Estimates for ideal, clean interfaces

[estimated r2SCAN+rVV10] cubic LaH2(111) on top of orthorhombic Sr2Si(100) (remark: this method failed a lab check: work of separation): work of separation (WoS) = 0.67 J/m²
[estimated r2SCAN+rVV10] cubic Co2FeAl(111) on top of cubic PtSn2(111): work of separation (WoS) = 2.67 J/m²